Surrogate-model predictions

| crystal | method | remark | result |
|---|---|---|---|
| amorphous Ga1O1.09N0.27 on monolayer WS2 | ML-r2SCAN with hybrid band edges | a learned potential made the glass; this method failed a lab check | CBO (Ga₁O₁.₀₉N₀.₂₇ − WS₂) -0.26 eV |
| amorphous Zr0.7Mg0.3O1.7 on GaN | ML-r2SCAN with hybrid band edges | a learned potential made the glass; this method failed a lab check | CBO (Zr₀.₇Mg₀.₃O₁.₇ − GaN) 1.51 eV |
| a-Hf₀.₆B₀.₄O₁.₈–GaN interface | ML-r2SCAN with hybrid band edges | a learned potential made the glass; this method failed a lab check | CBO (Hf₀.₆B₀.₄O₁.₈ − GaN) 2.59 eV |
| a-Si₀.₈Hf₀.₂O₁.₄₅N₀.₃₆–GaN interface | ML-r2SCAN with hybrid band edges | a learned potential made the glass; this method failed a lab check | CBO (Si₀.₈Hf₀.₂O₁.₄₅N₀.₃₆ − GaN) 3.14 eV |
| a-Hf₀.₉Nb₀.₁O₂.₀₅–4H-SiC interface | ML-r2SCAN with hybrid band edges | a learned potential made the glass; this method failed a lab check | CBO (Hf₀.₉Nb₀.₁O₂.₀₅ − 4H-SiC) 0.50 eV |
| a-Ge₀.₉Ti₀.₁O₂–GaN interface | ML-r2SCAN with hybrid band edges | a learned potential made the glass; this method failed a lab check | CBO (Ge₀.₉Ti₀.₁O₂ − GaN) 1.12 eV |
| amorphous Si0.8Al0.2O1.9 on Si | ML-r2SCAN with hybrid band edges | a learned potential made the glass; this method failed a lab check | CBO (Si₀.₈Al₀.₂O₁.₉ − Si) 2.83 eV |
| a-Mg₀.₇Ge₀.₃O₁.₃–4H-SiC interface | ML-r2SCAN with hybrid band edges | a learned potential made the glass; this method failed a lab check | CBO (Mg₀.₇Ge₀.₃O₁.₃ − 4H-SiC) 0.00 eV |
| a-Si₀.₈Ta₀.₂O₂.₁–GaAs interface | ML-r2SCAN with hybrid band edges | a learned potential made the glass; this method failed a lab check | CBO (Si₀.₈Ta₀.₂O₂.₁ − GaAs) 2.65 eV |
| a-Y₀.₈Si₀.₂O₁.₆–InP interface | ML-r2SCAN with hybrid band edges | a learned potential made the glass; this method failed a lab check | CBO (Y₀.₈Si₀.₂O₁.₆ − InP) 2.77 eV |
| amorphous Ta0.6Ca0.4O1.9 on 4H-SiC | ML-r2SCAN with hybrid band edges | a learned potential made the glass; this method failed a lab check | CBO (Ta₀.₆Ca₀.₄O₁.₉ − 4H-SiC) 0.33 eV |
| a-Ca₂La₂O₅–GaN interface | ML-r2SCAN with hybrid band edges | a learned potential made the glass; this method failed a lab check | CBO (Ca₂La₂O₅ − GaN) 1.42 eV |
| a-Ga₀.₅Ta₀.₅O₁.₄₅N₀.₃₆–4H-SiC interface | ML-r2SCAN with hybrid band edges | a learned potential made the glass; this method failed a lab check | CBO (Ga₀.₅Ta₀.₅O₁.₄₅N₀.₃₆ − 4H-SiC) 0.10 eV |
| a-Sc₀.₇Zr₀.₃O₁.₆₅–4H-SiC interface | ML-r2SCAN with hybrid band edges | a learned potential made the glass; this method failed a lab check | CBO (Sc₀.₇Zr₀.₃O₁.₆₅ − 4H-SiC) 0.48 eV |
| amorphous Ir0.6Ta0.4O2.2 on monolayer WS2 | ML-r2SCAN with hybrid band edges | a learned potential made the glass; this method failed a lab check | CBO (Ir₀.₆Ta₀.₄O₂.₂ − WS₂) 0.43 eV |
| a-Si₀.₈Tb₀.₂O₁.₉–GaN interface | ML-r2SCAN with hybrid band edges | a learned potential made the glass; this method failed a lab check; 4f levels left out | CBO (Si₀.₈Tb₀.₂O₁.₉ − GaN) 3.55 eV |
| a-Y₀.₅Ca₀.₅O₀.₇₆N₀.₃₃–GaN interface | ML-r2SCAN with hybrid band edges | a learned potential made the glass; this method failed a lab check | CBO (Y₀.₅Ca₀.₅O₀.₇₆N₀.₃₃ − GaN) 0.55 eV |
| amorphous Al0.7La0.3O1.29N0.14 on GaN | ML-r2SCAN with hybrid band edges | a learned potential made the glass; this method failed a lab check | CBO (Al₀.₇La₀.₃O₁.₂₉N₀.₁₄ − GaN) 2.10 eV |
| a-Sr₀.₆Si₀.₄O₁.₀₂N₀.₂₅–GaP interface | ML-r2SCAN with hybrid band edges | a learned potential made the glass; this method failed a lab check | CBO (Sr₀.₆Si₀.₄O₁.₀₂N₀.₂₅ − GaP) 1.32 eV |
| a-Ga₀.₇Sb₀.₃O₁.₈–GaN interface | ML-r2SCAN with hybrid band edges | a learned potential made the glass; this method failed a lab check | CBO (Ga₀.₇Sb₀.₃O₁.₈ − GaN) -0.10 eV |
| a-Si₀.₇Lu₀.₃O₁.₁₃P₀.₄₈–WS₂ monolayer interface | ML-r2SCAN with hybrid band edges | a learned potential made the glass; this method failed a lab check | CBO (Si₀.₇Lu₀.₃O₁.₁₃P₀.₄₈ − WS₂) 1.96 eV |
| a-Mg₀.₆La₀.₄O₁.₁₆Nd₀.₂₉–GaN interface | ML-r2SCAN with hybrid band edges | a learned potential made the glass; this method failed a lab check; 4f levels left out | CBO (Mg₀.₆La₀.₄O₁.₁₆Nd₀.₂₉ − GaN) 1.07 eV |
| a-Be₀.₅Ta₀.₅O₁.₅N₀.₁₇–4H-SiC interface | ML-r2SCAN with hybrid band edges | a learned potential made the glass; this method failed a lab check | CBO (Be₀.₅Ta₀.₅O₁.₅N₀.₁₇ − 4H-SiC) 0.27 eV |
| a-Zr₀.₆Al₀.₄O₁.₈–SiGe interface | ML-r2SCAN with hybrid band edges | a learned potential made the glass; this method failed a lab check | CBO (Zr₀.₆Al₀.₄O₁.₈ − SiGe) 1.78 eV |
| a-Y₀.₆Hf₀.₄O₁.₇–4H-SiC interface | ML-r2SCAN with hybrid band edges | a learned potential made the glass; this method failed a lab check | CBO (Y₀.₆Hf₀.₄O₁.₇ − 4H-SiC) 0.36 eV |
| amorphous Lu0.6P0.4O1.9 on GaN | ML-r2SCAN with hybrid band edges | a learned potential made the glass; this method failed a lab check | CBO (Lu₀.₆P₀.₄O₁.₉ − GaN) 3.14 eV |
| a-Tm₀.₈Ti₀.₂O₁.₆–Si interface | ML-r2SCAN with hybrid band edges | a learned potential made the glass; this method failed a lab check; 4f levels left out | CBO (Tm₀.₈Ti₀.₂O₁.₆ − Si) 1.42 eV |
| a-Zn₀.₉Zr₀.₁O₁.₁–SiGe interface | ML-r2SCAN with hybrid band edges | a learned potential made the glass; this method failed a lab check | CBO (Zn₀.₉Zr₀.₁O₁.₁ − SiGe) -0.29 eV |
| a-Ta₀.₉Sm₀.₁O₂.₄–4H-SiC interface | ML-r2SCAN with hybrid band edges | a learned potential made the glass; this method failed a lab check; 4f levels left out | CBO (Ta₀.₉Sm₀.₁O₂.₄ − 4H-SiC) 0.35 eV |
| a-Zr₀.₈Sr₀.₂O₁.₈–WSe₂ monolayer interface | ML-r2SCAN with hybrid band edges | a learned potential made the glass; this method failed a lab check | CBO (Zr₀.₈Sr₀.₂O₁.₈ − WSe₂) 1.96 eV |
| a-Al₀.₆Zr₀.₄O₁.₄₆N₀.₁₆–Si₃Ge interface | ML-r2SCAN with hybrid band edges | a learned potential made the glass; this method failed a lab check | CBO (Al₀.₆Zr₀.₄O₁.₄₆N₀.₁₆ − Si₃Ge) 1.50 eV |
| a-Al₀.₅Zr₀.₅O₁.₀₇N₀.₄₆–4H-SiC interface | ML-r2SCAN with hybrid band edges | a learned potential made the glass; this method failed a lab check | CBO (Al₀.₅Zr₀.₅O₁.₀₇N₀.₄₆ − 4H-SiC) 0.15 eV |